Output of a DFT surrogate for known or invented materials (not first-principles results):

With ML-r²SCAN+U, we obtain for FeSr5Ge6O18 (P-1) a F_vib(298 K) of 34 meV per atom.